* CaGa2O4 (Pnma), point defect Ba_{Ca}: ML-r2SCAN, against HSE06's band edges distance of the deepest charge transition level from the closer band edge 0.69 eV
* BeS (R3m), Li on Be's site: ML-r2SCAN, against HSE06's band edges distance of the deepest charge transition level from the closer band edge 0.59 eV
* CuBSe2 (I-42d), point defect H_{i}: ML-r2SCAN+rVV10, against HSE06's band edges distance of the deepest charge transition level from the closer band edge 0.61 eV
* ZnY2SnO6 (R3), Ti on Sn's site: ML-r2SCAN, against HSE06's band edges distance of the deepest charge transition level from the closer band edge 0.87 eV
* Ag2Ta4O11 (R-3c), point defect N_{O}: ML-r2SCAN, against HSE06's band edges distance of the deepest charge transition level from the closer band edge 1.41 eV
* HgZn3Se4 (Pmn2_1), point defect Si_{Se}: ML-r2SCAN+rVV10, against HSE06's band edges distance of the deepest charge transition level from the closer band edge 0.72 eV
* ZnFeON (R32), Mn on Fe's site: ML-r2SCAN, against HSE06's band edges distance of the deepest charge transition level from the closer band edge 1.06 eV
* Sb16Se21S3 (P-1), point defect Na_{i}: ML-r2SCAN+rVV10, against HSE06's band edges distance of the deepest charge transition level from the closer band edge 0.204 eV
* La2Zr2O7 pyrochlore, point defect Mg_{i}: ML-r2SCAN, against HSE06's band edges distance of the deepest charge transition level from the closer band edge 0.84 eV
* Al4SiO8 (C2/m), point defect Co_{i}: ML-r2SCAN, against HSE06's band edges distance of the deepest charge transition level from the closer band edge 2.90 eV
* K3BiO4 (P2/c), point defect Y_{Bi}: ML-r2SCAN, against HSE06's band edges distance of the deepest charge transition level from the closer band edge 1.27 eV
* CdBe2Se3 (Fdd2), interstitial H: ML-r2SCAN, against HSE06's band edges distance of the deepest charge transition level from the closer band edge 1.44 eV